Machine-learning estimates, not calculations

## rutile titania (P42/mnm), diffusion of interstitial Mn, +2 charge state
ML-predicted r2SCAN results
migration barrier: 1.07 eV